Provenance: each value below was estimated by a machine-learned model emulating the named method, and none was calculated or measured. Some random noise has been added.

For an extra Mo atom between lattice sites at the junction of NbGe2 and Si(110) (remark: an idealized interface), the dopant segregation energy (positive if the dopant prefers the semiconductor interior to every interface site) expected from estimated r2SCAN is -1.87 eV.
For the Ag-on-Ga substitution and one F atom in place of a host As atom on neighbouring sites in zinc-blende GaAs (remark: all defects neutral), we find the estimated HSE06 defect-defect binding energy to be 2.2 eV.
Turning to the nearest-neighbour configuration of As occupying one O site and As on the O sublattice in tetragonal SrTiO3 (remark: all defects neutral), the estimated HSE06 pair binding energy amounts to 2.2 eV.
Using estimated r2SCAN, we find that the relaxed separation energy per unit area for the Cd(0001)-on-lithium niobate-type LiTaO3(11-20) interface carrying 3.7e14 atoms/cm² of N (remark: not checked against measurements) is about 0.2 J/m².
What does estimated r2SCAN give for the segregation energy (negative when the best interface site is more stable than a site inside the semiconductor) of Mg occupying one Si site in the interfacial region of Cr3Ga (relaxed from COD 1524415)/Si(001) (remark: an idealized interface)? -3.24 eV.
Result for S substituting for Si at the junction of PdGa5 (relaxed from COD 1522867) and Si(110) (remark: an idealized interface), estimated r2SCAN level, interfacial dopant segregation energy: -2.1 eV.
At the estimated HSE06 level, the neutral complex binding energy for the La_Al substitutional defect immediately neighbouring interstitial Cu in α-Al2O3 is about 0.74 eV.
For the TaSi2 (CrSi2 type)/SiGe(110) interface with a single B interstitial (remark: an idealized interface), the segregation energy (best interface site versus semiconductor bulk, negative values favour pile-up) at the estimated r2SCAN level of theory is -3.02 eV.
For an added N atom on top of the layer in the first coordination shell of the V_Mo defect in monolayer MoSe2, estimated HSE06 gives the binding energy (energy released when two neutral defects form a neutral pair) as 1.8 eV.
We report the estimated r2SCAN dopant segregation energy (best interface site relative to the semiconductor interior, negative if the interface is preferred) for Zn at a site normally held by Si at the Si(001) face beneath a layer of BaSi6 (relaxed from COD 8103027) (remark: an idealized interface) as -1.7 eV.
The estimated r2SCAN data give the work of separation (relaxed, with the impurity staying on whichever surface gives the lower energy) for the Al3Sc(111)/B-ended aluminium diboride-type VB2(0001) interface with an amount of O equivalent to 1/2 ML (remark: not checked against measurements) as 1.7 J/m2.
If you need the relaxed work of separation (impurity left on the energetically preferred surface) for the In(101)/HfSi(111) (FeB structure) stack with 5.2 H atoms per square nanometre between the layers (remark: this method has passed no lab check, and failed one on pairs that react), estimated r2SCAN+rVV10 gives 1.3 J/m2.
For the vanadium interstitial as a nearest neighbour of one Ta atom in an interstitial position in TiO2 (I41/amd), the pair binding strength (energy by which the neutral pair lies below its separate neutral constituents) expected from estimated HSE06 is -0.67 eV.
In this work, the segregation energy (best interface site versus semiconductor bulk, negative values favour pile-up) for an interface between ZrGe (FeB type) and Si(111) containing a single Co interstitial (remark: an idealized interface) at the estimated r2SCAN level is -2.2 eV.
In the case of one Mn atom in an interstitial position at the interface of PdGe on Si(111) (remark: an idealized interface), the interfacial dopant segregation energy from estimated r2SCAN is -1.9 eV.
We consider MoSi2(101) (molybdenum disilicide structure) covered first with N at an areal density of 9.7 nm^-2 and then with Bi(0001) (remark: not checked against measurements), for which the estimated r2SCAN work of adhesion (energy per area to part the interface into relaxed surfaces, leaving the impurity where the energy is lower) is 0.5 J/m².
